Estimates, from a fitted model

Columns: ML-estimated band gap [eV]; ML-estimated volume per atom [Å³]; ML-estimated enthalpy of formation [eV/atom]; ML-estimated optical dielectric constant
InAs0.96P0.04 | 0.43 28 -0.30 12.1
C2PdI8 | 1.82 37 0.21 5.4
LiInAs2Se6 | 1.67 25 -0.42 8.7
CsZr0.35W1.65O6 | 3.46 15.8 -2.5 4.05
LuSe2Ag | 1.79 24 -1.3 7.4
CsRhCO3F | 2.76 16.6 -1.7 3.16
Co0.24Fe2.76O4 | 1.77 10.3 -1.7 6.2
Al4Na4Ge19 | 0.77 23 -0.09 15.2
O9Sr3Ta2Zn | 4.47 12.9 -3.1 4.13
cubic Mn0.8Se2Co0.2 [Pa-3] | 1.06 21 -0.56 11.8
LiGe2BO6 | 5.58 10.7 -2.2 2.86
Y5O7Br [P21/c] | 5.57 15.8 -3.8 3.70
Ca2ScNb0.06Sb0.94O6 | 3.66 12.2 -3.1 3.84
AgCdNdP2 | 0.96 22 -0.75 13.0
ZnKP3O9 | 6.98 14.4 -2.4 2.35
Pr2Sr7As4Cl2O19 | 4.78 16.1 -2.8 3.17